Surrogate-model predictions

According to estimated r2SCAN+rVV10, Pm-3m TbMg(100) on Pnma CaTiO3(001) (remark: this method failed a lab check: work of separation) has a work per unit area to separate the interface into two free surfaces of 2.16 J/m^2.
At the estimated r2SCAN+rVV10 level, Sr2NI(0001) on LaNbO4(22-1) shows a work per unit area to separate the interface into two free surfaces of 0.31 J/m^2.
According to estimated r2SCAN+rVV10, P4/mmm MnIr(112) on P63/mmc NiSb(10-10) has a work per unit area to separate the interface into two free surfaces of 2.85 J/m^2.
At the estimated r2SCAN+rVV10 level, SrMg(100) on Cr3C2(001) shows a work per unit area to separate the interface into two free surfaces of 2.34 J/m^2.
At the estimated r2SCAN+rVV10 level, Sc(0001) on baddeleyite-structured ZrO2(−111) (remark: this method failed a lab check: a work of adhesion's change between two substrates) shows a reversible work per unit area to separate the interface into two free surfaces of 2.32 J/m^2.
According to estimated r2SCAN+rVV10, RuO2(110) on SnF3(100) (remark: this method failed a lab check: work of separation) has a work per unit area to separate the interface into two free surfaces of 0.92 J/m^2.
At the estimated r2SCAN+rVV10 level, MoSi2(110) on Si(110) (remark: this method failed a lab check: work of separation) shows a work per unit area to separate the interface into two free surfaces of 2.58 J/m^2.
According to estimated r2SCAN+rVV10, Cmcm YGe3(010) on Fm-3m LaSe(100) has a work per unit area to separate the interface into two free surfaces of 1.81 J/m^2.
According to estimated r2SCAN+rVV10, Li(110) on TiIr3(110) has a work per unit area to separate the interface into two free surfaces of 3.38 J/m^2.
At the estimated r2SCAN+rVV10 level, PdHg(110) on CuAl(11-2) shows a work per unit area to separate the interface into two free surfaces of 2.38 J/m^2.
According to estimated r2SCAN+rVV10, DyH2(111) on SrPd5(0001) has a work per unit area to separate the interface into two free surfaces of 2.96 J/m^2.
At the estimated r2SCAN+rVV10 level, Zr(0001) on MgB-terminated MgB2(10−14) (remark: this method has passed no lab check, and failed one on pairs that react) shows a reversible work per unit area to separate the interface into two free surfaces of 3.7 J/m^2.
According to estimated r2SCAN+rVV10, Ti3SiC2(0001) on CuSe2(010) has a work per unit area to separate the interface into two free surfaces of 4.08 J/m^2.
At the estimated r2SCAN+rVV10 level, P-4m2 Ga2AsP(001) [zincblende (100)] on P63mc PbI2(0001) shows a work per unit area to separate the interface into two free surfaces of 0.23 J/m^2.
According to estimated r2SCAN+rVV10, R-3m PtCoO2(0001) on P213 RhSi(111) has a work per unit area to separate the interface into two free surfaces of 5.11 J/m^2.
At the estimated r2SCAN+rVV10 level, NbGe2(0001) on In(101) shows a work per unit area to separate the interface into two free surfaces of 1.69 J/m^2.